Surrogate-model predictions

Compound & Method & Remark & Work of separation W_sep [J m-2] \\
\hline
AgMg(110)–α-silicon nitride-type Si3N4(10−10) interface & surrogate r²SCAN+rVV10 & this method failed its lab check & 2.22 \\
Ti3Al(0001)/PdCu3(110) interface & surrogate r²SCAN+rVV10 & - & 4.23 \\
Fm-3m ScSb(100) on P-3m1 MgI2(0001) & surrogate r²SCAN+rVV10 & this method failed a lab check: work of separation & 0.16 \\
Imm2 Cu2SnTe3(010) on P63/mmc K3Bi(0001) & surrogate r²SCAN+rVV10 & this method failed a lab check: work of separation & 0.84 \\
K3P(10-10)/TiO2(101) (I41/amd) interface & surrogate r²SCAN+rVV10 & - & 0.71 \\
Fm-3m TiN(100) on P4/mmm FeNi(001) & surrogate r²SCAN+rVV10 & - & 3.02 \\
Nb5N6(10-10)/YZn(110) interface & surrogate r²SCAN+rVV10 & - & 3.43 \\
Y2C(0001)/SiC(110) (F-43m) interface & surrogate r²SCAN+rVV10 & this method failed a lab check: work of separation & 3.36 \\
Fd-3m YIr2(111) on I4/mmm NbPd3(001) & surrogate r²SCAN+rVV10 & - & 4.17 \\
MgI2(0001)/LaOBr(001) interface & surrogate r²SCAN+rVV10 & - & 0.16 \\
PaIr3(100)/Au(100) interface & surrogate r²SCAN+rVV10 & - & 3.61 \\
Pm-3m Ba3SnO(100) on Pm-3m NbRh3(100) & surrogate r²SCAN+rVV10 & - & 2.55 \\
P63/mmc Tc(0001) on I-42d ZnGeAs2(110) & surrogate r²SCAN+rVV10 & this method failed a lab check: work of separation & 2.59 \\
P213 CoSi(100) on R-3c Zr3O(11-23) & surrogate r²SCAN+rVV10 & - & 4.14 \\
SmRh(100)/LaSb(100) interface & surrogate r²SCAN+rVV10 & - & 2.24 \\
Pd(100)/RbCl(110) interface & surrogate r²SCAN+rVV10 & this method failed a lab check: work of separation & 0.61 \\